Estimates, from a fitted model

For each compound: ML-estimated lattice thermal conductivity [W/mK]; ML-estimated formation energy [eV atom⁻¹]
EuCd₁.₈Zn₀.₂Sb₂: 1.12 -0.58
NdCo₀.₃₄₂Fe₁.₃₆₈As₂: 3.03 -0.79
Ge0.91TeSe0.1: 1.30 -0.20
RbCd3.95Zn0.05As3: 0.62 -0.29
InSiS₃: 2.91 -0.77
Hf₄MnBi₂: 3.41 -0.39
GdAuAl: 3.79 -0.78
Cr₃Ag₃Sb₄Te₁₂: 0.56 -0.22
AgBiO₂: 3.16 -0.85
Cu₀.₂₃Ag₀.₇₇InTe₂: 1.33 -0.30
Bi₀.₂Co₀.₈S: 5.0 -0.49
Yb₀.₂₈₂Rh₀.₆₅₈Fe₄Sb₁₂.₀₇: 1.53 -0.16
Fe0.43Cr0.57Sb2: 2.30 -0.07
Cu₀.₀₀₈Ag₀.₀₀₂Ho₂Te₃: 1.47 -1.56
Bi₁.₉Al₀.₁Te₃: 0.76 -0.19
Ag2AlCrSe4: 0.57 -0.60